Machine-learning estimates, not calculations

The complex formed by the Cu interstitial and the Cu interstitial (Cuᵢ–Cuᵢ) in cubic Sc₂O₃ (space group Ia3̄, no. 206) was studied in ML-HSE06 (remark: shallow levels aren't counted), where its transition level ε(0/2-) measured from the VBM equals 5.36 eV.
Mo on In's site next to Ta on In's site in bixbyite In2O3 (space group Ia-3) was studied in ML-predicted HSE06 (remark: shallow levels aren't counted), where its transition level ε(5+/4+) measured from the VBM equals 1.06 eV.
The complex formed by a Sc-for-Si substitution and the K interstitial (Sc_Si–Kᵢ) in quartz (SiO₂) (space group P3₂21, no. 154) was studied in ML-HSE06 (remark: shallow levels aren't counted), where its transition level ε(0/2-) measured from the VBM equals 7.3 eV.
The complex formed by a P-for-Al substitution and a Ti-for-Al substitution (P_Al–Ti_Al) in alpha-Al₂O₃ (space group R3̄c, no. 167) was studied in ML-HSE06 (remark: shallow levels aren't counted), where its transition level ε(0/2-) measured from the VBM equals 6.01 eV.
The complex formed by a K-for-Y substitution and an Y vacancy (K_Y–V_Y) in cubic Y₂O₃ was studied in estimated HSE06 (remark: shallow levels aren't counted), where its transition level ε(2-/3-) measured from the VBM equals 2.44 eV.
Within ML-predicted HSE06, the complex formed by a Sb-for-Si substitution and a Zr-for-Hf substitution (Sb_Si–Zr_Hf) in zircon-type HfSiO₄ (remark: shallow levels aren't counted) is found to have a transition level ε(2-/3-) measured from the VBM of 7.11 eV.
The complex formed by a B-for-In substitution and a Ti-for-Ga substitution (B_In–Ti_Ga) in InGaZnO₄ (space group P2/m, no. 10) (ordered alloy) was studied in ML-estimated HSE06 (remark: shallow levels aren't counted), where its transition level ε(2+/+) measured from the VBM equals 0.06 eV.
The complex formed by a substitutional S atom and the Fe interstitial (S_C–Feᵢ) in C (space group Fd3̄m, no. 227) was studied in ML-predicted HSE06 (remark: shallow levels aren't counted), where its transition level ε(+/0) measured from the VBM equals 2.85 eV.